a-S₄₉Ge₄₁Si₁₀ by ML-r2SCAN+D3 (remark: a learned potential made the glass) → ΔE_form -0.25 eV per atom
a-Si₀.₅₉Al₀.₄₁O₁.₂₂N₀.₃₈ by ML-r2SCAN (remark: a learned potential made the glass) → ΔE_form -2.47 eV per atom
a-Al₂O₃-SrO-TiO₂-SiO₂ (24.2 mol% Al₂O₃, 22.4 mol% TiO₂ and 13.7 mol% SiO₂, balance SrO) by ML-r2SCAN (remark: a learned potential made the glass) → ΔE_form -3.20 eV per atom
amorphous Ge14Ga9Te77 by ML-r2SCAN+D3 (remark: a learned potential made the glass) → ΔE_form 0.00 eV per atom
a-Se₆₄Sb₂₉Ge₇ by ML-r2SCAN+D3 (remark: a learned potential made the glass) → ΔE_form -0.18 eV per atom
a-Te₄₆Se₂₇Ge₂₀Eu₇ by ML-r2SCAN+D3 (remark: a learned potential made the glass) → ΔE_form -0.14 eV per atom
amorphous As88Sc12 oxynitride with 26% N by ML-r2SCAN (remark: a learned potential made the glass) → ΔE_form -1.59 eV per atom
a-Si₀.₇₃Sc₀.₂₇O₁.₃₃N₀.₃₅ by ML-r2SCAN (remark: a learned potential made the glass) → ΔE_form -2.66 eV per atom
amorphous Y61As39 oxynitride with 24% N by ML-r2SCAN (remark: a learned potential made the glass) → ΔE_form -2.62 eV per atom
a-Se₃₉S₂₆Si₂₀Ga₁₅ by ML-r2SCAN+D3 (remark: a learned potential made the glass) → ΔE_form -0.50 eV per atom
a-Se₅₄As₄₆ by ML-r2SCAN+D3 (remark: a learned potential made the glass) → ΔE_form -0.01 eV per atom
amorphous Ge20Ga6Te74 by ML-r2SCAN+D3 (remark: a learned potential made the glass) → ΔE_form 0.03 eV per atom
a-Ge₄₀S₃₆As₂₀Sb₄ by ML-r2SCAN+D3 (remark: a learned potential made the glass) → ΔE_form -0.07 eV per atom
amorphous Y50Si32Al18 oxynitride with 37% N by ML-r2SCAN (remark: a learned potential made the glass) → ΔE_form -2.66 eV per atom
a-Sc₂O₃-SiO₂-Ta₂O₅-La₂O₃ (36.8 mol% Sc₂O₃, 5.9 mol% Ta₂O₅ and 4.4 mol% La₂O₃, balance SiO₂) by ML-r2SCAN (remark: a learned potential made the glass) → ΔE_form -3.33 eV per atom
amorphous Ge50As4Ga46 by ML-r2SCAN+D3 (remark: a learned potential made the glass) → ΔE_form -0.31 eV per atom
a-Si₀.₉₃Y₀.₀₇ON₀.₆₄ by ML-r2SCAN (remark: a learned potential made the glass) → ΔE_form -2.14 eV per atom
a-S₆₁Si₂₁Ge₁₈ by ML-r2SCAN+D3 (remark: a learned potential made the glass) → ΔE_form -0.46 eV per atom
a-Si₅₀S₃₅As₁₅ by ML-r2SCAN+D3 (remark: a learned potential made the glass) → ΔE_form -0.31 eV per atom
a-Te₅₁Ge₃₀As₁₉ by ML-r2SCAN+D3 (remark: a learned potential made the glass) → ΔE_form 0.08 eV per atom
a-As₃₆S₃₄Se₃₀ by ML-r2SCAN+D3 (remark: a learned potential made the glass) → ΔE_form -0.03 eV per atom
amorphous silicon aluminum strontium oxynitride (Al/(Si+Al+Sr) = 0.39, Sr/(Si+Al+Sr) = 0.09, N/(N+O) = 0.24) by ML-r2SCAN (remark: a learned potential made the glass) → ΔE_form -2.54 eV per atom
a-Ge₀.₁Se₀.₉ by ML-r2SCAN+D3 (remark: a learned potential made the glass) → ΔE_form 0.01 eV per atom
a-S₃₆As₂₉Se₁₈Ga₁₇ by ML-r2SCAN+D3 (remark: a learned potential made the glass) → ΔE_form -0.27 eV per atom
amorphous MgO-doped Ga₂O₃ (19.8 mol% MgO) by ML-r2SCAN (remark: a learned potential made the glass) → ΔE_form -2.29 eV per atom
amorphous silicon scandium oxynitride (Sc/(Si+Sc) = 0.44, N/(N+O) = 0.31) by ML-r2SCAN (remark: a learned potential made the glass) → ΔE_form -2.61 eV per atom
a-Te₄₂Ge₃₀Se₂₁Sb₇ by ML-r2SCAN+D3 (remark: a learned potential made the glass) → ΔE_form -0.02 eV per atom
a-Mg₀.₅₆Al₀.₄₄O₀.₈₉N₀.₂₂ by ML-r2SCAN (remark: a learned potential made the glass) → ΔE_form -2.50 eV per atom
amorphous As27S39Se34 by ML-r2SCAN+D3 (remark: a learned potential made the glass) → ΔE_form 0.01 eV per atom
a-Ge₄₁Se₂₉As₁₅Te₁₅ by ML-r2SCAN+D3 (remark: a learned potential made the glass) → ΔE_form -0.02 eV per atom
a-Te₅₂As₃₃Ga₁₅ by ML-r2SCAN+D3 (remark: a learned potential made the glass) → ΔE_form -0.02 eV per atom
amorphous Si62Y29Ta9 oxide by ML-r2SCAN (remark: a learned potential made the glass) → ΔE_form -3.16 eV per atom